Estimated by a model fitted to DFT

* molybdenum ditelluride (001) (P2₁/m) covered by LaCd (110) (Pm3̄m): ML-predicted r²SCAN+rVV10 work of separation 1.33 J/m²
* yttrium tetraboride (100) (P4/mbm) covered by zirconium pentatelluride (010) (Cmcm): ML-predicted r²SCAN+rVV10 work of separation 1.32 J/m²
* P63/mmc Ta4AlC3(0001) on P63/mcm Ta5N6(0001): ML-predicted r²SCAN+rVV10 work of separation 3.07 J/m²
* barium stannate (110) (Pm3̄m) covered by technetium (101̄0) (P6₃/mmc): ML-predicted r²SCAN+rVV10 (remark: this method failed a lab check: work of separation) work of separation 2.43 J/m²
* F-43m Li2AgSb(110) on I-42d CuGaS2(101): ML-predicted r²SCAN+rVV10 work of separation 0.91 J/m²
* Pm-3m CsBr(110) on R-3c AlF3(10-14): ML-predicted r²SCAN+rVV10 work of separation 0.49 J/m²
* PtSb (101̄0) (P6₃/mmc) covered by niobium gallium carbide (0001) (P6₃/mmc): ML-predicted r²SCAN+rVV10 work of separation 3.27 J/m²
* tetrairon nitride (110) (Pm3̄m) covered by tantalum disilicide (101̄0) (P6₄22): ML-predicted r²SCAN+rVV10 work of separation 4.65 J/m²
* Pm-3m TmTl(110) on Fd-3m ZrW2(111): ML-predicted r²SCAN+rVV10 work of separation 3.37 J/m²
* Ca₂Pt₃O₈ (0001) (R3̄m) covered by nickel (111) (Fm3̄m): ML-predicted r²SCAN+rVV10 (remark: this method failed a lab check: work of separation) work of separation 0.71 J/m²
* nickel subsulfide (101̄1) (R32) covered by V₃B₂ (100) (P4/mbm): ML-predicted r²SCAN+rVV10 work of separation 3.9 J/m²
* P213 CoSi(100) on I4/mcm SrS2(001): ML-predicted r²SCAN+rVV10 (remark: this method failed a lab check: work of separation) work of separation 2.18 J/m²
* P63/mmc Zr2InN(10-10) on P-3m1 Er2O2Se(0001): ML-predicted r²SCAN+rVV10 (remark: this method failed a lab check: work of separation) work of separation 1.14 J/m²
* zinc sulfide (101̄0) (P6₃mc) covered by Pt₃Ge₂ (001) (Pnma): ML-predicted r²SCAN+rVV10 (remark: this method failed a lab check: work of separation) work of separation 0.9 J/m²
* iron palladium (001) (P4/mmm) covered by niobium-tin (100) (Pm3̄n): ML-predicted r²SCAN+rVV10 work of separation 4.29 J/m²
* cobalt (101̄1) (P6₃/mmc) covered by NdZn (111) (Pm3̄m): ML-predicted r²SCAN+rVV10 work of separation 3.15 J/m²